These calculated values have been blurred a little, so none is exact.

Our approximate r2SCAN meta-GGA estimate of the band offset shift (In0.5Al0.5As − In0.5Ga0.5As) for the Bi-on-As substitutional defect at the interface of In0.5Al0.5As on (001)-oriented In0.5Ga0.5As (incorporated dose: 0.72x10^14 at/cm2) is 0.01 eV.
Property: change in the band discontinuities (GaAs minus germanium); system: substitutional Pb on the Ge site at the GaAs/Ge(001) interface (incorporated dose: 0.78x10^14 at/cm2); approximate r2SCAN meta-GGA value: 0.0 eV.
For reference, the approximate r2SCAN meta-GGA change in the band discontinuities (Si0.5Ge0.5 minus germanium) for the Si0.5Ge0.5/Ge(001) heterojunction with an interfacial Ge or Si atom replaced by C (incorporated dose: 0.78x10^14 at/cm2) (remark: the alloy is an ordered stand-in) is 0.0 eV.
Based on approximate r2SCAN meta-GGA, the band offset shift (In0.5Ga0.5P − GaAs) for In0.5Ga0.5P on GaAs(001) with H incorporated interstitially at the interface (incorporated dose: 1.56x10^14 at/cm2) is estimated at 0.03 eV.
We report the approximate r2SCAN meta-GGA band offset shift (In0.25Ga0.75As − GaAs) for the Sb-on-As substitutional defect at the interface of In0.25Ga0.75As on (001)-oriented GaAs (incorporated dose: 1.56x10^14 at/cm2) as about 0.0 eV.
The approximate r2SCAN meta-GGA result for the band offset shift (Al0.25Ga0.75As − GaAs) of Al0.25Ga0.75As on GaAs(001) with Cl incorporated interstitially at the interface (incorporated dose: 1.56x10^14 at/cm2) is about 0.0 eV.
System: a substitutional Sb impurity (As or P site) at the In0.5Ga0.5As/InP(001) interface (incorporated dose: 0.72x10^14 at/cm2); functional: approximate r2SCAN meta-GGA; band offset shift (In0.5Ga0.5As − InP): 0.00 eV.
Evaluating the change in the band discontinuities (Si0.5Ge0.5 minus silicon) for C in place of Ge or Si at the interface of Si0.5Ge0.5 on Si(110) (1.19×10¹⁴ per cm²) (remark: the alloy is an ordered stand-in) with approximate r2SCAN meta-GGA gives 0.00 eV.
Approximate r2SCAN meta-GGA predicts the band offset shift (In0.5Al0.5As − In0.5Ga0.5As) for B in place of Al, Ga or In at the interface of In0.5Al0.5As on In0.5Ga0.5As(001) (1.44×10¹⁴ per cm²) to be about 0.00 eV.
Approximate r2SCAN meta-GGA predicts the band offset shift (In0.5Al0.5As − InP) for a substitutional Sc impurity (Al or In site) at the In0.5Al0.5As/InP(001) interface (incorporated dose: 0.72x10^14 at/cm2) to be about 0.0 eV.
For reference, the approximate r2SCAN meta-GGA change in the band discontinuities (Si0.75Ge0.25 minus silicon) for the Si0.75Ge0.25/Si(001) heterostructure with an interfacial Ge or Si atom replaced by C (incorporated dose: 1.69x10^14 at/cm2) (remark: the alloy is an ordered stand-in) is 0.00 eV.
Q: What is the approximate r2SCAN meta-GGA band offset shift (InAs − GaSb) for the Bi-on-Sb substitutional defect at the interface of InAs on (001)-oriented GaSb (incorporated dose: 1.33x10^14 at/cm2)? A: -0.01 eV.
For interstitial O at the Si0.5Ge0.5/Si(110) interface (incorporated dose: 0.6x10^14 at/cm2) (remark: the alloy is an ordered stand-in), we find the approximate r2SCAN meta-GGA change in the band discontinuities (Si0.5Ge0.5 minus silicon) to be about -0.01 eV.
With exchange and correlation described by approximate r2SCAN meta-GGA, the band offset shift (In0.5Al0.5P − In0.5Ga0.5P) for Sc replacing Al, Ga or In at the interface of In0.5Al0.5P grown on (001) In0.5Ga0.5P (incorporated dose: 1.55x10^14 at/cm2) is about 0.0 eV.
